Formula	Symmetry	Functional	Elastic constant (C11) [GPa]
tetragonal TiGeCO	P4/mmm	ML-r²SCAN	360